Machine-learning estimates, not calculations

ML-predicted r2SCAN run on WS2, In_i^+3, bulk 2H finished: activation energy for migration = 1.3 eV
ML-r2SCAN run on InGaZnO4 (space group P2/m), Fe_i [+1], ordered crystalline finished: rate-limiting migration barrier = 0.46 eV
surrogate r2SCAN run on ZnTe, interstitial C atoms [0], zinc-blende finished: energy barrier for diffusion (excluding formation) = 0.62 eV
ML-HSE06 run on InP, vacancy-mediated Cl_P (V_P partner) carrying total charge -1, zinc-blende finished: activation energy for migration = 2.29 eV
ML-r2SCAN run on C (space group Fd-3m), interstitial As diffusion, diamond-cubic, charge +1 finished: migration energy = 4.19 eV
surrogate r2SCAN run on wurtzite BeO, W interstitial carrying total charge +2 finished: migration barrier = 2.11 eV
surrogate HSE06 run on YOF (space group R-3m), Y-site Nb with an adjacent Y vacancy with charge -1, rhombohedral finished: diffusion barrier = 3.45 eV
ML-estimated r2SCAN run on SiC (space group P63mc), As migration by the vacancy mechanism, 4H, on Si's site, paired with a vacancy of Si, charge -1 finished: energy barrier for diffusion (excluding formation) = 3.74 eV
ML-estimated HSE06 run on HfSiO4 (space group I41/amd), vacancy-mediated Br diffusion, zircon-type, on O's site, paired with a vacancy of O, charge +3 finished: migration barrier = 3.14 eV
surrogate HSE06 run on Al2O3, diffusing Zn interstitials, q = 0, corundum finished: diffusion barrier = 1.3 eV
ML-HSE06 run on Y3Al5O12, +4 state of Mo interstitial, garnet finished: energy barrier for diffusion (excluding formation) = 1.64 eV
ML-estimated HSE06 run on orthorhombic Si2N2O, Mn on interstitial sites [+3] finished: diffusion barrier = 0.57 eV
ML-r2SCAN run on Cu2O, interstitial Mn carrying total charge +3, cuprite finished: migration barrier = 0.49 eV
ML-estimated r2SCAN run on TiSi2, W on the Si site paired with a Si vacancy, C54 finished: energy barrier for diffusion (excluding formation) = 2.14 eV
ML-predicted r2SCAN run on ZrO2 (space group P21/c), Lu migration by the interstitial mechanism, monoclinic, charge +3 finished: migration barrier = 2.2 eV
ML-estimated r2SCAN run on BN, -1 state of diffusing Cu interstitials, hexagonal finished: hopping barrier for long-range diffusion = 0.12 eV